Surrogate-model predictions

| formula | space group | system | functional | remark | result |
|---|---|---|---|---|---|
| hafnium silicate | I4₁/amd | lutetium–magnesium complex (Lu_Si–Mg_Si) | ML-estimated HSE | shallow levels aren't counted | (+/2+) CTL above the VBM 0.41 eV |
| magnesium oxide | - | vacancy–vacancy complex (V_Mg–V_Mg) | ML-predicted HSE | shallow levels aren't counted | (3-/2-) CTL above the VBM 2.05 eV |
| monoclinic zirconia | - | tungsten–cobalt complex (W_Zr–Coᵢ) | estimated HSE | shallow levels aren't counted | acceptor ionization energy (-/0) 4.51 eV |
| h-boron nitride | - | beryllium–sodium complex (Be_B–Na_B) | surrogate HSE | shallow levels aren't counted | (3-/2-) CTL above the VBM 4.17 eV |
| indium phosphide | - | manganese–vacancy complex (Mn_In–V_P) | surrogate HSE | shallow levels aren't counted | (0/2+) CTL above the VBM 0.41 eV |
| α-alumina | R3̄c | sodium–sodium complex (Na_Al–Na_Al) | surrogate HSE | shallow levels aren't counted | (0/+) CTL above the VBM 0.59 eV |
| silicon | - | arsenic–chromium complex (As_Si–Crᵢ) | surrogate HSE | shallow levels aren't counted | (0/+) CTL above the VBM 1.1 eV |
| C-type yttrium oxide | - | lanthanum–magnesium complex (La_Y–Mg_Y) | ML-HSE | shallow levels aren't counted | (0/+) CTL above the VBM 0.92 eV |